Provenance: each value below was estimated by a machine-learned model emulating the named method, and none was calculated or measured. Some random noise has been added.

Density functional theory with surrogate r2SCAN puts the segregation energy (energy change on moving the dopant from inside the semiconductor to its most stable interface site) for substitutional Sb at the buried interface of amorphous Sn0.6Zn0.4O1.6-covered Si(001) (remark: an idealized interface; a learned potential made the glass) at -1.0 eV.
For a single Mg atom replacing Mo paired with Pd at a site normally held by Mo at nearest-neighbour distance in monolayer MoSe2, the surrogate HSE06 binding energy (cost of moving the two defects far apart, all species neutral) is 1.2 eV.
For the La(001)/GaN(11-20) (wurtzite structure) junction incorporating an amount of Al equivalent to 1/3 ML (remark: this method failed its lab check), the work of separation (relaxed, with the impurity staying on whichever surface gives the lower energy) at the surrogate r2SCAN+rVV10 level of theory is 3.0 J/m2.
Density functional theory with surrogate HSE06 puts the defect-defect binding energy for a single C interstitial immediately neighbouring a single Pt interstitial in bulk 2H-MoS2 (remark: all defects neutral) at about 1.1 eV.
Method: surrogate r2SCAN; property: interface segregation energy; structure: interstitial Zn at the boundary between Si(001) and a film of TaS2 (remark: an idealized interface); value: about -3.1 eV.
This section concerns a dopant-vacancy complex of composition As4V in Si (Fd-3m) after capturing one S atom in an interstitial position (remark: all defects neutral), whose interstitial trapping energy in surrogate HSE06 is 1.1 eV.
Modelling Ga occupying one Al site as a nearest neighbour of a single H atom replacing O in α-Al2O3 with surrogate HSE06, one finds that the neutral binding energy (referenced to the two isolated neutral defects, positive if pairing is favoured) is 0.71 eV.
Result for SiGe, ordered as zinc blende (the real alloy is random) containing S at an interstitial site and Sc on the Si sublattice as nearest neighbours, surrogate HSE06 level, neutral binding energy (referenced to the two isolated neutral defects, positive if pairing is favoured): 2.0 eV.
Turning to O at an interstitial site bound to a vacancy with two C on neighbouring lattice sites in silicon, the surrogate HSE06 capture energy (drop in energy on adding one neutral interstitial to the neutral cluster) amounts to 2.6 eV.
If surrogate HSE06 is used for Pd substituting for Ce and Te substituting for O in adjacent positions in the fluorite CeO2 lattice (remark: all defects neutral), the resulting pairwise binding energy is 3.67 eV.
The surrogate r2SCAN result for the interface segregation energy (lowest-energy interface site minus semiconductor bulk site) of an extra Mn atom between lattice sites at the buried interface of ZrGe2-covered SiGe(001) (remark: an idealized interface) is -2.13 eV.
With surrogate HSE06, the trap binding energy (last interstitial only, all species neutral, positive if trapped) for the defect in Si (Fd-3m) made by adding a single Li interstitial to the MgV cluster is 1.69 eV.
The value we adopt for the surrogate HSE06 pair binding strength (energy by which the neutral pair lies below its separate neutral constituents) of Br at a site normally held by Te directly beside H occupying one Te site in CdTe (F-43m) is 0.4 eV.
As for a complex of F at an interstitial site and substitutional Cl on the O site at nearest-neighbour separation in rutile GeO2, the association energy (energy released on pairing, with all species neutral) with surrogate HSE06 comes out at 2.4 eV.
Checked the surrogate HSE06 defect-defect binding energy for germanium containing an interstitial Hf atom and one Co atom in an interstitial position as nearest neighbours (remark: all defects neutral) and got about 1.74 eV.
The short answer is that the surrogate HSE06 neutral complex binding energy for W occupying one Ge site as a nearest neighbour of a single Al interstitial in germanium is 2.09 eV.
In the surrogate r2SCAN description of one O atom in an interstitial position at the Si(111) face beneath a layer of TiAl2 (relaxed from COD 1528043) (remark: an idealized interface), the interfacial dopant segregation energy is -0.21 eV.
